ML-r2SCAN meta-GGA predicts that Al4HfC4 in No. 164 has an average linear thermal expansivity at room temperature of 6 ×10⁻⁶ K⁻¹.
ML-r2SCAN, quasi-harmonic to first order gives BeMgLaN2 in No. 147 a r²SCAN orientation-averaged coefficient of linear thermal expansion at room temperature of 10 ×10⁻⁶ K⁻¹.
ML-r2SCAN, quasi-harmonic to first order gives MnYPO6 in No. 2 a r²SCAN orientation-averaged coefficient of linear thermal expansion at room temperature of 5 ×10⁻⁶ K⁻¹.
ML-r2SCAN, quasi-harmonic to first order predicts that SrAl2Si6O16 in P1 has a r²SCAN orientation-averaged coefficient of linear thermal expansion at room temperature of 4 ×10⁻⁶ K⁻¹.
ML-r2SCAN+U predicts that WCoMg2O6 in No. 146 has an average linear thermal expansivity at room temperature of 9 ×10⁻⁶ K⁻¹.
ML-r2SCAN, quasi-harmonic to first order gives NbHf4SiB6 in No. 65 a r²SCAN orientation-averaged coefficient of linear thermal expansion at room temperature of 6 ×10⁻⁶ K⁻¹.
ML-r2SCAN, quasi-harmonic to first order predicts that FeSi4P4 in No. 1 has a r²SCAN orientation-averaged coefficient of linear thermal expansion at room temperature of 5 ×10⁻⁶ K⁻¹.
ML-r2SCAN, quasi-harmonic to first order predicts that SnBe2O4 in No. 2 has a r²SCAN orientation-averaged coefficient of linear thermal expansion at room temperature of 5 ×10⁻⁶ K⁻¹.
ML-r2SCAN meta-GGA predicts that AgBi2 in P31m has an average linear thermal expansivity at room temperature of 19 ×10⁻⁶ K⁻¹.
ML-r2SCAN, quasi-harmonic to first order predicts that NbCa3As3O in No. 6 has a r²SCAN orientation-averaged coefficient of linear thermal expansion at room temperature of 11 ×10⁻⁶ K⁻¹.
ML-r2SCAN meta-GGA gives PtAl6Sc3C in No. 15 an average linear thermal expansivity at room temperature of 10 ×10⁻⁶ K⁻¹.
ML-r2SCAN meta-GGA predicts that Ir2Si3 in No. 60 has an average linear thermal expansivity at room temperature of 6 ×10⁻⁶ K⁻¹.